Approximate values from a learned model for materials that may not exist:

## BiO3Sc (100) in Pnma, orthorhombic, from the bulk band edges
ML-r2SCAN+U results
ionization energy: 5.88 eV

## InGaAs2(110) contacted by MgRh
ML-r2SCAN with HSE06 band edges results
remark: this method failed a lab check
n-SBH: -0.02 eV

## BiGdO3 in P2_1/c, monoclinic
ML-r2SCAN results
hole effective mass mh*: 2.69 m₀

## Mg in Fm-3m, dilute Ni solute
ML-r2SCAN results
enthalpy of solution from the pure element: 0.30 eV

## GeIr4MoSr2 in P-3m1, trigonal
ML-r2SCAN results
plasma energy: 4.12 eV

## In(101)/SnO2(100) (rutile type)
ML-r2SCAN+rVV10 results
remark: this method failed a lab check
interfacial cleavage energy: 0.90 J/m2

## BiScO3/BaSnO3, (001) orientation, at the in-plane lattice constant of KNb0.25Sb0.75O3
an ML model of a dielectric-dependent hybrid + spin-orbit coupling results
remark: this method failed a lab check
barrier height for holes going from the first layer to the second layer: 1.52 eV

## Cs2Sr(CO3)2 in C2/m
ML-r2SCAN results
effective mass of electrons: 0.73 m₀

## K2ZrSi3O9 in P63/m, C on K's site, in the growth that favours it most
ML-r2SCAN with HSE06 band edges results
remark: further charges may be stable
midgap formation energy: 3.88 eV

## Ca2Mn(VO4)2·4H2O (011) in P-1, triclinic, from the bulk band edges
ML-r2SCAN+U results
ionization energy: 5.42 eV

## monolayer MoTe2 on Ni(100)
ML-r2SCAN+rVV10 results
unrelaxed separation energy per unit area: 1.54 J/m2

## RuO2(101) contact to BaMg2Sb2(0001)
ML-r2SCAN+rVV10 with HSE06 band edges results
remark: this method failed a lab check
n-SBH: 0.88 eV

## Cu(001)/YTaO4(010) (M′-fergusonite type)
ML-r2SCAN+rVV10 results
remark: this method failed a lab check
interfacial cleavage energy: 0.72 J/m2

## Al3Fe3Zr2 (010) in Cm, monoclinic
ML-r2SCAN results
electron work function: 4.13 eV

## Si(111) contacted by Hf5Si3, with segregated Pd
ML-r2SCAN with HSE06 band edges results
remark: this method failed a lab check
n-SBH: 0.49 eV

## BrCa6H2N3 in P-3m1, trigonal
ML-r2SCAN results
total (electronic + ionic) dielectric constant: 15.2

## Fe7Ge2 in P-62m, hexagonal, neutral Va_Fe center, Fe-rich
ML-r2SCAN results
energy of formation: 0.91 eV

## Mg3NbN3F in R3m
ML-r2SCAN, from the Fermi surface results
⟨ωp⟩: 2.84 eV

## AsF10Nb in P-1, triclinic
ML-r2SCAN+rVV10 results
remark: without LO-TO splitting
highest Γ-point phonon frequency: 823 cm-1

## Ta2CoRh5 in P21/m
ML-PBEsol results
room-temperature resistivity: 35.1 μΩ cm

## Cr4SeS5 in C2, (130) surface
ML-r2SCAN+rVV10 results
E_surf: 0.94 J/m2

## GeRh2V (010) in Pmmn, orthorhombic
ML-r2SCAN results
electron work function: 4.61 eV

## GeH3LiO4 in R-3, rhombohedral
ML-HSE06 results
predicted electronic band gap: 6.21 eV

## Zn2Si2N3P in C2, N on P's site, in the growth that favours it most
ML-r2SCAN with HSE06 band edges results
remark: further charges may be stable
midgap formation energy: 2.50 eV

## Mg15O48Si16Zr in Cmm2, orthorhombic
ML-r2SCAN results
hole effective mass mh*: 8.7 m₀

## amorphous aluminum-selenium (17 at.% Al and 83 at.% Se)
ML-r2SCAN results
remark: a learned potential made the glass
static k value: 8.9

## Al2Se2Te2Zn in P1, triclinic
ML-r2SCAN+rVV10 results
hole effective mass mh*: 0.71 m₀

## 6H-SiC(000-1) contacted by Fe2B
ML-r2SCAN with HSE06 band edges results
remark: this method failed a lab check
n-SBH: 1.01 eV

## K0.5Na0.5Ta0.5Nb0.5O3/KTa0.75Nb0.25O3 on PbSnO3(001)
an ML model of a dielectric-dependent hybrid + spin-orbit coupling results
remark: this method failed a lab check
barrier height for electrons going from the first layer to the second layer: 0.03 eV

## O21P6Rh2Zn3 in Pnc2, orthorhombic
ML-r2SCAN0 results
ε_inf: 2.93

## BaSi6 on O-terminated diamond(001)
ML-r2SCAN results
interfacial energy γ: -4.28 J/m2

## BeO10P2Ti2 in P2_1/c, monoclinic, neutral Va_Be center, Be-rich
ML-r2SCAN+U results
energy of formation: 9.43 eV